We used a machine-learned model to estimate what the named method would give for every value below; these are not calculations or measurements. Some random noise has been added.

Based on ML-HSE06, the pair stabilization energy (energy saved by combining two neutral defects into a neutral complex) for one Hf atom in an interstitial position immediately neighbouring P on the C sublattice in 3C-SiC is estimated at about 0.4 eV.
In the ML-HSE06 description of a complex of one Pt atom in an interstitial position and one Re atom in place of a host Al atom at nearest-neighbour separation in rhombohedral LaAlO3, the pair binding energy (neutral charge states, negative if unbound) is 1.3 eV.
The ML-HSE06 value of the defect binding energy (pair and separate parts all uncharged, positive means bound) for the nearest-neighbour pair of the Ag-on-Al substitution and Ga at a site normally held by La in rhombohedral LaAlO3 is 0.3 eV.
If you need the interfacial dopant segregation energy for Mg on a host lattice site at the interface of Hf on Si(001) (remark: an idealized interface), ML-r2SCAN gives -2.9 eV.
Density functional theory with ML-r2SCAN puts the relaxed work of separation (cost per unit area of detaching the film, with the impurity on the more favourable face) for the Bi(0001)/Ti-ended Ti2AlN(0001) (211 MAX structure) stack with 9.0 atoms of S per square nanometre between the layers (remark: not checked against measurements) at 0.3 J/m².
Evaluating the defect-pair binding energy (all species neutral, positive for attraction) for α-Al2O3 in which a single O vacancy has captured the Au interstitial with ML-HSE06 gives 8.5 eV.
Based on ML-HSE06, the association energy (energy released on pairing, with all species neutral) for the Zr_i defect adjacent to the Sb_Si substitutional defect in Si is estimated at 0.6 eV.
For Li at an interstitial site directly beside one C atom in place of a host Zr atom in zircon, ZrSiO4 (remark: all defects neutral), the pair binding energy at the ML-HSE06 level of theory is 2.3 eV.
For a single Pt interstitial held at a single Sn4V defect in Si (Fd-3m), the ML-HSE06 trapping energy (energy released when the neutral cluster binds one more neutral interstitial) is 2.0 eV.
Question: For interstitial S with a substitutional Al atom as its nearest neighbour in Ge, what is the pair binding strength (energy by which the neutral pair lies below its separate neutral constituents) in ML-HSE06? Answer: about 0.8 eV.
The ML-r2SCAN+rVV10 relaxed film-substrate work of separation for a layer of Rh(111) on a substrate of Ga2O3(010) (β-gallia structure) with O at an areal density of 11.6 nm^-2 sandwiched between them (remark: this method failed a lab check: a work of adhesion's change between two substrates) is about 1.0 J/m2.
The short answer is that the ML-r2SCAN work of separation for Bi(0001)/VC(001) (rock salt structure) with 0.33 ML of Zr between film and substrate (remark: not checked against measurements) is about 0.39 J/m².
For an extra Li atom between lattice sites attached to a vacancy decorated with one Si on adjacent substitutional sites in Ge (Fd-3m), we find the ML-HSE06 neutral-interstitial binding energy to be 1.95 eV.
Based on ML-HSE06, the association energy (energy released on pairing, with all species neutral) for bixbyite Y2O3 containing an interstitial Ag atom and one Co atom in place of a host Y atom as nearest neighbours is estimated at 2.1 eV.
Using ML-r2SCAN, we find that the bulk-to-interface segregation energy for a single Fe interstitial placed at the TaGe2-on-Si(110) interface (remark: an idealized interface) is about -2.5 eV.
With the ML-HSE06 functional, the pair binding energy (energy of the isolated neutral defects minus that of the neutral pair) for the 1NN complex of a single F atom replacing O with a single Sb atom replacing O in MgO (Fm-3m) works out to 4.5 eV.
The ML-HSE06 result for the neutral-state binding energy of a defect pair in fluorite CaF2 with substitutional Se on the F site next to the W interstitial is 6.3 eV.
